Rough figures, taken from calculations and perturbed at random.

Checked the approximate DFT (r2SCAN) upper-bound migration energy E$_m$ parallel to the (0 1 0) plane for $\mathrm{Na_{i}}$ diffusion in polar orthorhombic HfO$_2$ (Pca2$_1$, No. 29, singly positive) (remark: 2 of the search's elastic bands or relaxations gave no result, which could hide a lower path) and got about 1.99 eV.
According to approximate DFT (r2SCAN), the solute segregation energy ΔE$_{seg}$ referenced to a bulk-like site in Ge for O as an interstitial at the interface of Ge on Si(110) (1.59×10¹⁴ per cm²) equals -1.66 eV.
The approximate DFT (r2SCAN) data give the upper-bound estimate of the three-dimensional migration energy barrier for $\mathrm{O_{i}}$ diffusion in hexagonal BN (P6$_3$/mmc, No. 194, net charge 0) as about 1.5 eV.
Q: What is the approximate hybrid DFT (HSE06) association energy (energy cost of separating the pair) for ($\mathrm{B_{Ga}}$–$\mathrm{V_{Ga}}$)$^{2-}$ from $\mathrm{B_{Ga}}^{0}$ + $\mathrm{V_{Ga}}^{2-}$ for the complex formed by a gallium monovacancy and boron replacing gallium in cubic GaAs (remark: B_Ga–v_Ga can rearrange into a lower defect; v_Ga can rearrange into a lower defect)? A: 0.0 eV.
In the approximate HSE06 with spin–orbit coupling description of the Ge/In$_{0.1875}$Ga$_{0.8125}$As$_{0.6875}$P$_{0.3125}$ heterojunction on a (110) Ge substrate, the valence band offset ΔE$_v$ (positive if lower in In$_{0.1875}$Ga$_{0.8125}$As$_{0.6875}$P$_{0.3125}$) is 0.64 eV.
The entry for an interstitial fluorine impurity at the film-substrate interface of GaP on Si(001) (0.84×10¹⁴ per cm²) records the approximate DFT (r2SCAN) solute segregation energy ΔE$_{seg}$ referenced to a bulk-like site in Si as about -0.52 eV.
In the case of an interfacial S_Ge or S_Si defect in the Ge/Si(001) heterostructure (1.69×10¹⁴ per cm²), the E$_{rel}$ (substitutional, Si atomic layer 3, main interface site = 0) from approximate hybrid DFT (HSE06) is -0.01 eV.
When $\mathrm{Co_{i}}$ diffusion in 4H-SiC (P6$_3$mc, No. 186, net charge 0, unpaired electrons: 1) is treated with approximate DFT (r2SCAN), the upper-bound estimate of the three-dimensional migration energy barrier is about 2.4 eV.
